Approximate values from a learned model for possibly hypothetical materials (not first-principles results)

Crystal & Theory & Interfacial energy [J m⁻²] \\
\hline
Nb$_{4}$N$_{5}$ deposited on Si(110), with Te segregated at the interface & ML-DFT-r2SCAN & 1.40 \\
Sc$_{3}$Si$_{5}$ deposited on BAs(001) & ML-DFT-r2SCAN & 0.41 \\
NiB deposited on AlGaN$_{2}$(0001) & ML-DFT-r2SCAN & 1.33 \\
MgLa deposited on InAs(110) & ML-DFT-r2SCAN & -2.33 \\
NbRh$_{3}$ deposited on ZnO(0001) & ML-DFT-r2SCAN & 1.23 \\
CuSe2 on 4H-SiC(000-1) & ML-DFT-r2SCAN & 1.13 \\
ErGa$_{2}$ deposited on GaP(100) & ML-DFT-r2SCAN & 0.35 \\
PtGe2 on Ge(001) & ML-DFT-r2SCAN & 0.79 \\